Estimates for ideal, clean interfaces

ML-r2SCAN+rVV10 predicts that the monoclinic Zn2V2O7(110)/TiO2(101) [I41/amd] interface has a work of separation of 0.97 J/m².
ML-r2SCAN+rVV10 predicts that the monoclinic MgWO4(010)/cubic BaSe(100) interface has a work of separation of 0.85 J/m².